To the reader: each result here is what a machine-learned model estimates the named functional would give, not a calculation or measurement. Some random noise has been added.

Note that the ML-predicted HSE06 interstitial trapping energy (energy before capture minus energy after, neutral charge states throughout) for the complex formed when an interstitial Zn atom joins the dopant-decorated vacancy Mg4V in Si-I is about 3.2 eV.
The ML-predicted r²SCAN+rVV10 prediction for the relaxed work of adhesion of the Sb(0001)-on-LaGaO3(120) interface carrying 0.90 ML of Cl (remark: this method failed a lab check: a work of adhesion's change between two substrates) is 0.6 J/m².
System: the Zr–W complex (Zr_i–W_Ge) in germanium; functional: ML-predicted HSE06; E_bind (> 0 is attractive) for neutral defects: 2.26 eV.
In the case of the Ag(111)/Ti2N(101) junction incorporating 5.3 H atoms per square nanometre (remark: this method has passed no lab check, and failed one on pairs that react), the relaxed separation work from ML-predicted r²SCAN+rVV10 is 1.6 J/m².
Within the ML-predicted HSE06 approximation, the E_bind (neutral defects, energy released on pairing) for an As–Ru defect pair (As_{Si}–Ru_{Si}) in zinc-blende Si₀.₅Ge₀.₅ (an ordered alloy) takes the value about 1.4 eV.
Q: What is the ML-predicted HSE06 pair binding energy (neutral defects, positive means attraction) for the Fᵢ–Mnᵢ complex in zincblende GeSi (ordered alloy)? A: -0.2 eV.
Entry for Au(111) in contact with Y2SiO5(-111) across an interface containing 1.2e15 atoms/cm² of O (remark: not checked against measurements): ML-predicted r2SCAN relaxed separation energy per unit area = 0.7 J/m².
Method: ML-predicted r²SCAN+rVV10; property: separation energy per unit area (after relaxation, impurity kept on the side that minimizes the energy); structure: CuPd(110) on WO3(010) with 7.2e14 Ti atoms per square centimetre between them (remark: this method failed a lab check: a work of adhesion's change between two substrates); value: 2.7 J/m².
This section concerns a Mg_{Si}-Br_{Si} pair in zinc-blende Si0.5Ge0.5 (an ordered alloy), whose complex binding energy (> 0 is attractive) for neutral pair from neutral constituents in ML-predicted HSE06 is 1.55 eV.
With the ML-predicted HSE06 functional, the binding energy (positive if they attract) (between neutral defects) for a nearest-neighbor Ba_{Si}–Ta_{Si} pair in diamond cubic Si works out to 3.47 eV.
Q: What is the ML-predicted HSE06 complex binding energy (neutral pair from neutral constituents, > 0 is attractive) for Br on Ge's site next to interstitial Al in zinc-blende SiGe (F-43m, an ordered alloy)? A: 2.8 eV.
Using ML-predicted HSE06, we find that the binding energy of the complex (isolated defects minus complex) for neutral defects for a defect pair of a Cl dopant on an O site and a N dopant on an O site in hexagonal La$_2$O$_3$ (P$\bar{3}$m1) is about 2.62 eV.
